{"formula": "monolayer GeSe on NiSi2(111)", "xc": "ML-r²SCAN+rVV10", "W_ad (unrelaxed) [J/m²]": 1.1}
{"formula": "single-layer BiOCl contacted by Cr(100)", "xc": "ML-r²SCAN+rVV10", "W_ad (unrelaxed) [J/m²]": 1.9}
{"formula": "single-layer GeS contacted by CoSi2(110)", "xc": "ML-r²SCAN+rVV10", "W_ad (unrelaxed) [J/m²]": 1.8}
{"formula": "single-layer BiOI contacted by As(0001)", "xc": "ML-r²SCAN+rVV10", "W_ad (unrelaxed) [J/m²]": 0.2}
{"formula": "single-layer MoSi2N4 contacted by Pd(111)", "xc": "ML-r²SCAN+rVV10", "W_ad (unrelaxed) [J/m²]": 0.6}
{"formula": "single-layer antimonene contacted by Fe(110)", "xc": "ML-r²SCAN+rVV10", "W_ad (unrelaxed) [J/m²]": 1.6}
{"formula": "single-layer ZrS3 contacted by Nb2CS2", "xc": "ML-r²SCAN+rVV10", "W_ad (unrelaxed) [J/m²]": 0.3}
{"formula": "single-layer h-BN contacted by ZrC(100)", "xc": "ML-r²SCAN+rVV10", "W_ad (unrelaxed) [J/m²]": 0.4}
{"formula": "single-layer GaTe contacted by VTe2", "xc": "ML-r²SCAN+rVV10", "W_ad (unrelaxed) [J/m²]": 0.2}
{"formula": "monolayer BiOBr on PtTe2", "xc": "ML-r²SCAN+rVV10", "W_ad (unrelaxed) [J/m²]": 0.2}
{"formula": "single-layer Sb2Te3 contacted by TiTe2", "xc": "ML-r²SCAN+rVV10", "W_ad (unrelaxed) [J/m²]": 0.3}
{"formula": "single-layer GaTe contacted by ZrSiSe", "xc": "ML-r²SCAN+rVV10", "W_ad (unrelaxed) [J/m²]": 0.3}
{"formula": "single-layer PtSe2 contacted by Ag(110)", "xc": "ML-r²SCAN+rVV10", "W_ad (unrelaxed) [J/m²]": 0.9}
{"formula": "single-layer MoTe2 contacted by AuIn2(111)", "xc": "ML-r²SCAN+rVV10", "W_ad (unrelaxed) [J/m²]": 0.5}
{"formula": "monolayer PtTe2 on As(01-12)", "xc": "ML-r²SCAN+rVV10", "W_ad (unrelaxed) [J/m²]": 0.4}
{"formula": "single-layer MoSi2N4 contacted by VN(100)", "xc": "ML-r²SCAN+rVV10", "W_ad (unrelaxed) [J/m²]": 0.4}
{"formula": "single-layer WSe2 contacted by Rh(111)", "xc": "ML-r²SCAN+rVV10", "W_ad (unrelaxed) [J/m²]": 1.3}
{"formula": "single-layer GeS contacted by NiAl(110)", "xc": "ML-r²SCAN+rVV10", "W_ad (unrelaxed) [J/m²]": 1.3}
{"formula": "single-layer SnO contacted by Cu(111)", "xc": "ML-r²SCAN+rVV10", "W_ad (unrelaxed) [J/m²]": 1.3}
{"formula": "single-layer GaTe contacted by PdTe2", "xc": "ML-r²SCAN+rVV10", "W_ad (unrelaxed) [J/m²]": 0.3}
{"formula": "single-layer TiS3 contacted by Bi(0001)", "xc": "ML-r²SCAN+rVV10", "W_ad (unrelaxed) [J/m²]": 0.4}
{"formula": "monolayer h-BN on NiTe2", "xc": "ML-r²SCAN+rVV10", "W_ad (unrelaxed) [J/m²]": 0.3}
{"formula": "single-layer phosphorene contacted by Cr(110)", "xc": "ML-r²SCAN+rVV10", "W_ad (unrelaxed) [J/m²]": 5.0}
{"formula": "monolayer WSSe (S side down) on NiSi2(110)", "xc": "ML-r²SCAN+rVV10", "W_ad (unrelaxed) [J/m²]": 0.4}